ML estimates for known or invented materials (not calculations):

P63/mmc Ta2GaC(0001) on Fm-3m Li2O(111)
functional: ML-r2SCAN+rVV10 with HSE06 band edges
remark: this method failed a lab check
Schottky barrier height for electrons: 4.06 eV

a-SiO2/(Lu,W)O_x/a-HfO2 (Lu:W = 50:50 in the interlayer)
functional: ML-DFT (r2SCAN)
remark: a learned potential made the glass; this method failed a lab check; the HfO2 is largely crystalline
V_t shift: -0.099 V

amorphous Co85Mg10Cr5
functional: ML-DFT (r2SCAN)
remark: a learned potential made the glass
mass per unit volume: 7.81 g cm⁻³

Mo2Ni3Ir4 (C2/m)
functional: ML-PBEsol+SOC
electron-phonon resistivity at 300 K: 38.7 uOhm cm

TiN (100)/GeS (100) Schottky contact
functional: ML-r2SCAN+rVV10 with HSE06 band edges
remark: this method failed a lab check
Schottky barrier height for electrons: 0.19 eV

MgIrCl6 (#5)
functional: ML-r2SCAN+rVV10
bulk elastic modulus: 21.8 GPa

Cu3(BO3)2 (tricopper diborate) (#82)
functional: ML-hybrid DFT (HSE06)
high-frequency relative permittivity: 3.55

Sc2F (#141)
functional: ML-DFT (r2SCAN)
electron-phonon resistivity at 300 K: 78 uOhm cm